Learned estimates of DFT results for known or invented materials (not calculations).

Q: What does ML-r2SCAN+rVV10 give for Li₂Ca₃SiSn₃S₁₂ (#9)?
A: The universal anisotropy index is 0.52.

Task: estimate the ML-r2SCAN result for AlZr₂Tb (#63).
Answer: plasmonic quality −ε1/ε2 at 633 nm 0.15

Q: What does ML-r2SCAN give for Au₃Pt₆Cr₁₀Ba₆N₉ (#187)?
A: The Debye temperature of the mean phonon frequency is 456 K.

Task: estimate the ML-r2SCAN result for CoMgMn₂ (#123).
Answer: elastic constant (C12) 29 GPa

Task: estimate the ML-r2SCAN result for La4Zn2PbO9 (R-3m).
Answer: mean longitudinal polar phonon 53.2 meV

Q: What does ML-r2SCAN give for BaAu2In3 (C2/m)?
A: The plasmonic quality −ε1/ε2 at 633 nm is 0.55.

Q: What does ML-r2SCAN shifted to the HSE06 gap give for Ca4As3P9N4O28 (P21/c)?
A: The efficiency of an ideal solar cell 0.5 μm thick by direct absorption is 0.0 %.

Task: estimate the ML-r2SCAN+rVV10 result for hexagonal NbN(101̄2)/orthorhombic Nb₂B₃(010).
Answer: shortest distance across 2.31 Å